Surrogate-model predictions

formula & symmetry & system & functional & remark & result \\
\hline
Si & - & Na at an interstitial site adjacent to N at an interstitial site & surrogate DFT-HSE06 & - & binding energy for N$_{\mathrm{i}}$′ + Na$_{\mathrm{i}}^{•}$ → (N$_{\mathrm{i}}$-Na$_{\mathrm{i}}$)$^{×}$ (positive if bound) 1.2 eV \\
ZrO2 & P21/c & S migration by the interstitial mechanism, monoclinic, charge 0 & ML-predicted DFT-HSE06 & - & migration barrier 1.78 eV \\
β-Ga$_2$O$_3$ & - & O self-interstitial adjacent to a N dopant on an O site & ML-estimated DFT-HSE06 & shallow levels aren't counted & ε(0/-1) − E$_v$ 2.54 eV \\
monoclinic HfO2 & P21/c & Ti on Hf's site next to W on Hf's site & ML-estimated DFT-HSE06 & - & binding energy for neutral pair from neutral constituents (positive if bound) 0.12 eV \\
alpha-CaF$_2$ & - & vacancy on the Ca sublattice adjacent to a C dopant on a Ca site & ML-predicted DFT-HSE06 & shallow levels aren't counted & E$_c$ − ε(-2/-4) 1.98 eV \\
diamond (C) & - & substitutional Cl atom adjacent to a substitutional Al atom & surrogate DFT-HSE06 & - & binding energy for Al$_{\mathrm{C}}$′ + Cl$_{\mathrm{C}}^{•••}$ → (Al$_{\mathrm{C}}$-Cl$_{\mathrm{C}}$)$^{••}$ (positive if bound) 4.16 eV \\
α-Al$_2$O$_3$ & - & Y dopant on an Al site adjacent to a Be dopant on an Al site & ML-estimated DFT-HSE06 & - & binding energy for Be$_{\mathrm{Al}}^{•}$ + Y$_{\mathrm{Al}}^{×}$ → (Be$_{\mathrm{Al}}$-Y$_{\mathrm{Al}}$)$^{•}$ (positive if bound) 0.7 eV \\
MgO & Fm-3m & Ni on Mg's site next to S on O's site & ML-DFT-HSE06 & - & binding energy for E$_F$ at the VBM (positive if bound) -0.02 eV \\
4H-SiC & - & diffusion of Si-site Au via Si vacancies, q = -1 & ML-predicted DFT-r2SCAN & - & migration barrier 4.38 eV \\
ZrHfO$_4$ & Pc & Co at an interstitial site adjacent to a Lu dopant on a Hf site, atomically ordered alloy & surrogate DFT-HSE06 & - & binding energy for E$_F$ at the CBM (positive if bound) 0.08 eV \\
α-quartz SiO2 & P3221 & P on Si's site next to interstitial Na & ML-estimated DFT-HSE06 & - & binding energy for neutral pair from neutral constituents (positive if bound) 3.72 eV \\
AlN & - & Ni dopant on an Al site adjacent to a Mn dopant on an Al site & ML-DFT-HSE06 & shallow levels aren't counted & ε(+1/0) − E$_v$ 1.24 eV \\
ZnSe & F-43m & I migration by the interstitial mechanism, zinc-blende, charge +1 & surrogate DFT-r2SCAN & - & migration barrier 0.64 eV \\
wurtzite BeO & - & diffusion of Be-site W via Be vacancies, q = 0 & surrogate DFT-r2SCAN & - & migration barrier 3.14 eV \\
ZnO & - & Li at an interstitial site adjacent to a Re dopant on a Zn site & ML-estimated DFT-HSE06 & shallow levels aren't counted & ε(+2/+1) − E$_v$ 2.46 eV \\
hexagonal La$_2$O$_3$ & - & N dopant on an O site adjacent to a B dopant on a La site & estimated DFT-HSE06 & shallow levels aren't counted & ε(+7/+5) − E$_v$ 0.59 eV \\